About these data: all values are estimated by a machine-learned model of the named method and are neither calculated nor measured. Some random noise has been added.

Based on ML-estimated HSE06, the binding energy (cost of moving the two defects far apart, all species neutral) for the N_As substitutional defect as a nearest neighbour of the Cu_Al substitutional defect in AlAs is estimated at 0.5 eV.
With ML-estimated HSE06, the neutral complex binding energy for a complex of one Sn atom in place of a host Ga atom and one F atom in an interstitial position at nearest-neighbour separation in zinc-blende GaP is about 2.33 eV.
We consider In on the Si sublattice and a single vanadium interstitial in adjacent positions in the silicon lattice, for which the ML-estimated HSE06 binding energy (neutral pair relative to its separate neutral parts, positive if bound) is 1.66 eV.
For the incremental interstitial binding energy of interstitial O bound to a vacancy decorated with two Mg on adjacent substitutional sites in silicon (remark: all defects neutral), ML-estimated HSE06 yields 1.8 eV.
Within ML-estimated HSE06, the total binding energy for the vacancy-centred ZnAs3V cluster in germanium (remark: all defects neutral) comes to about 5.7 eV.
Evaluating the relaxed work of separation (impurity left on the energetically preferred surface) for a film of Cd(0001) on LaOBr(001) (matlockite structure) with Cl impurities at 1.2e15 cm⁻² at the interface (remark: this method failed a lab check: a work of adhesion's change between two substrates) with ML-estimated r2SCAN+rVV10 gives 0.3 J/m².
